Machine-learning estimates, not calculations

Nb<sub>4</sub>O<sub>5</sub>(100) [P4<sub>2</sub>/nmc]/Nb<sub>4</sub>AlC<sub>3</sub>(0001) [P6<sub>3</sub>/mmc] by surrogate r2SCAN+rVV10 → separation work 3.52 J/m2
Na(110) [Im-3m]/MgB<sub>7</sub>(010) [Imma] by surrogate r2SCAN+rVV10 (remark: this method failed a lab check: work of separation) → separation work 1.33 J/m2